Surrogate-model predictions

| formula | functional | remark | ideal work of separation [J/m2] |
|---|---|---|---|
| CoAl (100)/PtSn (10$\bar{1}$1) junction | estimated r2SCAN+rVV10 | - | 3.8 |
| Ir$_{4}$Si$_{5}$ (001)/Pd$_{2}$B (110) junction | estimated r2SCAN+rVV10 | - | 2.9 |
| MgF$_{2}$ (110)/BP (110) junction | estimated r2SCAN+rVV10 | - | 0.3 |
| P42/mnm CrO2(110) on Pm-3m TmTl(111) | estimated r2SCAN+rVV10 | - | 3.5 |
| Pm-3m RuAl(110) on Fm-3m ErAs(100) | estimated r2SCAN+rVV10 | - | 2.4 |
| DyH$_{2}$ (110)/Zr$_{2}$Se (100) junction | estimated r2SCAN+rVV10 | - | 1.3 |
| Sn (101)/HoRh (110) junction | estimated r2SCAN+rVV10 | - | 2.2 |
| Fd-3m LaRu2(100) on F-43m AlAs(100) | estimated r2SCAN+rVV10 | this method failed a lab check: work of separation | 3.1 |
| SrTiN$_{2}$ (001)/MgGeP$_{2}$ (100) junction | estimated r2SCAN+rVV10 | - | 1 |
| WSi$_{2}$ (001)/Ba$_{2}$OTe (001) junction | estimated r2SCAN+rVV10 | this method failed a lab check: work of separation | 0.7 |
| Pm-3m TaIr3(100) on P63/mmc La(0001) | estimated r2SCAN+rVV10 | - | 4.1 |
| Sr-terminated SrHfO$_{3}$ (010)/Ce (001) interface | estimated r2SCAN+rVV10 | this method failed a lab check: a work of adhesion's change between two substrates | 1.3 |
| RuO$_{2}$ (100)/SrTa$_{2}$O$_{6}$ (001) junction | estimated r2SCAN+rVV10 | this method failed a lab check: work of separation | 1.1 |
| Fd-3m TiW(100) [bcc (100)] on I4/mmm Mn2Au(103) | estimated r2SCAN+rVV10 | - | 3.3 |
| CoAl (100)/Ti$_{3}$AlC (110) junction | estimated r2SCAN+rVV10 | - | 6.2 |
| CrB (111)/ZrH$_{2}$ (101) junction | estimated r2SCAN+rVV10 | - | 2.9 |
| RbHoS$_{2}$ (10$\bar{1}$4)/Te (10$\bar{1}$0) junction | estimated r2SCAN+rVV10 | - | 0.3 |
| Pm-3m LaSn3(111) on Fm-3m Fe3Al(111) | estimated r2SCAN+rVV10 | - | 2.5 |
| Fd-3m NdMg2(110) on Pm-3m LaPd3(110) | estimated r2SCAN+rVV10 | - | 3.2 |
| Mg (10$\bar{1}$0)/TbHg (100) junction | estimated r2SCAN+rVV10 | - | 1.7 |
| Al (110)/LaMg (100) junction | estimated r2SCAN+rVV10 | - | 2.4 |
| NbIr$_{3}$ (100)/Ti$_{2}$GaC (0001) junction | estimated r2SCAN+rVV10 | - | 6.5 |
| Imm2 Cu2SnTe3(101) on Fm-3m Rh(110) | estimated r2SCAN+rVV10 | - | 3 |
| Zr$_{5}$Ge$_{3}$ (10$\bar{1}$0)/CaF$_{2}$ (110) junction | estimated r2SCAN+rVV10 | this method failed a lab check: work of separation | 1.3 |